However they are worded, all statements below give machine-learned estimates of the named method's results, not calculations or measurements. Some random noise has been added.

For the interfacial work of separation for the Pd(111)/sinoite-structured Si₂N₂O(110) junction incorporating B at an areal density of 7.9 nm^-2 (remark: not checked against measurements), the estimated r2SCAN value is 1.8 J/m^2.
With estimated r2SCAN, the relaxed separation work (lower of the values for leaving the impurity on the film or on the substrate) for an overlayer of Pd(111) on BaO-terminated cubic perovskite-structured BaSnO₃(001) with Cl at 0.40 monolayer coverage at the buried interface (remark: not checked against measurements) is 0.19 J/m^2.
Within the estimated r2SCAN+rVV10 approximation, the relaxed work of separation for In(101) on La-terminated X1 oxyorthosilicate-structured La₂SiO₅(010) with 4.0 atoms/nm² of B between them (remark: this method failed a lab check: a work of adhesion's change between two substrates) takes the value 0.43 J/m^2.
Entry for the Al₃Sc(111)-on-anti-CdI2-structured Ta₂C(0001) interface carrying 4.6e14 N atoms per square centimetre (remark: not checked against measurements): estimated r2SCAN relaxed separation work = about 3.03 J/m^2.
In the case of the interface between Cu(001) and SiC(112̄0) (4H type) containing 6.5e14 S atoms per square centimetre (remark: not checked against measurements), the interfacial work of separation from estimated r2SCAN is 1.0 J/m^2.
